Estimates, from a fitted model

# ML-estimated Debye temperature [kelvin]; ML-estimated formation enthalpy [eV per atom]; ML-estimated incompressibility [GPa]
In2Be2SiO7 [#113] = 560 -2.6 160
Co2LiSn0.7Sb0.3 = 410 -0.18 130
Fe3Sb = 300 -0.03 100
Ge2Pd [#70] = 270 -0.34 120
LaSrMgO4 = 450 -3.3 110
NiTe2Mo = 200 -0.27 59
TaSnSe2 = 190 -0.74 67
Y5Fe0.8Te2Ru1.2 [Cmcm] = 230 -0.9 67
Ce3Ag2Zr7 = 200 -0.13 66
Mn3Bi2 = 170 -0.03 40
Hf5Bi3 [#193] = 170 -0.42 100
LaAgSb = 230 -0.9 63
ZrF2 [Fm-3m] = 380 -3.3 90
K3Cu3Cl6.73Br1.27OH = 190 -1.3 20
OW [#229] = 380 -1.1 270
YbPd4Au = 240 -0.52 150
MnInSn = 220 -0.09 50
HoAl0.3Ga2.7 = 280 -0.56 79
NaGe2Os2 = 260 -0.06 110
La2Re3Sn5 [#128] = 240 -0.35 110
Pr1.06Nb0.294Mn0.686P0.96 = 300 -1.1 90
Si0.99Sn0.01O2 = 570 -3.1 39
Tl(MnSe)2 = 160 -0.66 35
ScAlPd2 = 280 -0.9 140
Ti2PrSe = 270 -1.0 90
Mn2GaRh = 360 -0.43 140
Cu0.87Ni0.13 = 360 0.00 150
Ca0.2Sr0.8Pd3P [#109] = 230 -0.8 110
Tm0.14Sc0.86PRh = 330 -1.4 160
SrEr6Si7O24 = 490 -3.6 140
CaSi3 = 510 -0.29 70
La2ZrNiPd3As4 = 270 -1.1 110